Estimated by a model fitted to DFT

[estimated r2SCAN+rVV10] rhombohedral gallium oxide (0001) with a fcc palladium(111) overlayer (remark: this method failed a lab check: work of separation): ideal work of separation (W_sep) = 1.76 J/m²
[estimated r2SCAN+rVV10] Cmcm CaTi2O4(010) on P42/mnm TiO2(110) (remark: this method failed a lab check: work of separation): ideal work of separation (W_sep) = 1.57 J/m²
[estimated r2SCAN+rVV10] nickel(111)/Ti-terminated Mn5Si3-type pentatitanium trisilicide (0001) stack (remark: this method has passed no lab check, and failed one on pairs that react): separation work = 3.79 J/m²
[estimated r2SCAN+rVV10] Pm-3m VIr3(100) on Pm-3m NiAl(110): ideal work of separation (W_sep) = 4.67 J/m²
[estimated r2SCAN+rVV10] layered antiperovskite Na₄OI₂(001) with a cubic LaPd₃(100) overlayer (remark: this method failed a lab check: work of separation): ideal work of separation (W_sep) = 0.7 J/m²
[estimated r2SCAN+rVV10] hexagonal tungsten mononitride (0001) with a cubic scandium dodecaboride (111) overlayer: ideal work of separation (W_sep) = 7.06 J/m²
[estimated r2SCAN+rVV10] monoclinic arsenic trisulfide (010) with a hexagonal vanadium aluminum carbide (10-10) overlayer (remark: this method failed a lab check: work of separation): ideal work of separation (W_sep) = 0.93 J/m²
[estimated r2SCAN+rVV10] cubic hafnium oxide (111) with a rutile iridium oxide (100) overlayer (remark: this method failed a lab check: work of separation): ideal work of separation (W_sep) = 2.7 J/m²
[estimated r2SCAN+rVV10] trigonal tellurium(10-10) with a monoclinic barium bismuthate (111) overlayer: ideal work of separation (W_sep) = 0.74 J/m²
[estimated r2SCAN+rVV10] monoclinic Ta₆S(001) with a cubic Co₂MnSi(211) overlayer: ideal work of separation (W_sep) = 4.51 J/m²
[estimated r2SCAN+rVV10] rhombohedral RbDyO₂(0001) with a cubic silicon(110) overlayer: ideal work of separation (W_sep) = 0.34 J/m²
[estimated r2SCAN+rVV10] trigonal hafnium disulfide (0001) with a hexagonal technetium(0001) overlayer (remark: this method failed a lab check: work of separation): ideal work of separation (W_sep) = 1.51 J/m²